ML estimates for known or invented materials

Na$_{7}$Mg$_{2}$Sr$_{3}$ (C222$_{1}$) by ML-r2SCAN => E$_{f}$ -0.01 eV atom⁻¹
Li$_{2}$SiSe$_{3}$ (Cmc2$_{1}$), $\mathrm{V_{Li}}^{×}$ defect, Li-rich conditions by ML-r2SCAN => E$_{f}$ 3.29 eV